Estimates, from a fitted model

# ML-estimated energy of formation [eV/atom]
BrOF, -0.44
BaTl12, -0.10
CsTaO3, -2.87
Nd2Mo2O9 (#14), -2.81
La3S2 (#166), -1.87
Tm3GaO6, -3.56
Cs3CeBr6 (#225), -2.16
TbDy, -0.06
PtBr2, -0.32
SnCl4, -1.07
NiAl4, -0.32
Rb4SiPbO5, -2.06
Ag3BiS3 (P21/c), -0.21
CsCaI3, -1.87
CoCu, 0.07
Be3Sb2H4O10, -1.91
Ir0.2B4.022C, -0.12
SN2, 0.67
GeRhSe, -0.55
SeO, -0.55
Co4C3, 0.14
Sr4PdO6, -2.50
ZrMo8, -0.05
Y4Ni6Sn23, -0.39